Surrogate-model predictions

Formula & Method & Remark & Work of separation [J/m²] \\
\hline
KI(100) [Fm$\bar{3}$m] on MgSe(100) [Fm$\bar{3}$m] & ML-estimated r2SCAN+rVV10 & - & 0.2 \\
Pt$_{2}$Te$_{3}$(0001) [R$\bar{3}$m] on Nb$_{4}$O$_{5}$(101) [P4$_{2}$/nmc] & ML-estimated r2SCAN+rVV10 & - & 1.2 \\
Ce(001)/rhombohedral trifluoride-type AlF$_{3}$(01$\bar{1}$2) stack & ML-estimated r2SCAN+rVV10 & this method failed a lab check: a work of adhesion's change between two substrates & 1 \\
MoS$_{2}$(0001) [P6$_{3}$/mmc] on GaSb(111)B [F$\bar{4}$3m] & ML-estimated r2SCAN+rVV10 & - & 0.2 \\
NiAs(10$\bar{1}$1) [P6$_{3}$/mmc] on Ta$_{2}$C(10$\bar{1}$0) [P$\bar{3}$m1] & ML-estimated r2SCAN+rVV10 & - & 4.4 \\
Zr(0001) on NbC(001) (rock salt structure) & ML-estimated r2SCAN+rVV10 & this method has passed no lab check, and failed one on pairs that react & 3.5 \\
LaPd$_{3}$(111) [Pm$\bar{3}$m] on Zr$_{2}$Ni(110) [I4/mcm] & ML-estimated r2SCAN+rVV10 & - & 3 \\
ZrNi$_{3}$(0001) [P6$_{3}$/mmc] on Bi$_{2}$Se$_{3}$(0001) [R$\bar{3}$m] & ML-estimated r2SCAN+rVV10 & this method failed a lab check: work of separation & 1.9 \\
FeAl$_{6}$(001) [Cmcm] on Cu$_{2}$CdSiS$_{4}$(010) [Pmn2$_{1}$] & ML-estimated r2SCAN+rVV10 & this method failed a lab check: work of separation & 1.3 \\
MoP(10$\bar{1}$0) [P$\bar{6}$m2] on Pb$_{3}$O$_{4}$(110) [Pbam] & ML-estimated r2SCAN+rVV10 & this method failed a lab check: work of separation & 0.6 \\
Pt(111) [Fm$\bar{3}$m] on VP(10$\bar{1}$0) [P6$_{3}$/mmc] & ML-estimated r2SCAN+rVV10 & - & 3.7 \\
ScSb(100) [Fm$\bar{3}$m] on VTc(100) [Pm$\bar{3}$m] & ML-estimated r2SCAN+rVV10 & - & 4.1 \\